Estimates, from a fitted model

For each compound: ML-estimated highest phonon frequency [cm⁻¹]; ML-estimated thermal conductivity [W/(m K)]; ML-estimated melting point [K]
Cu9 P4 Sb1 Si1, 429 11.8 1190
Nd6 O8 S2 Sr1, 546 2.48 2207
Zn0.42Mn2.58O4 (I41/amd), 673 4.51 1742
NaHoSe2 (R-3m), 191 2.79 1727
Br2 O5, 895 2.19 378
Dy1 Ge1 O1, 490 9.7 1796
B1 Ga1 La2 O6, 1116 3.42 1856
Ag2 B2, 964 48.2 1365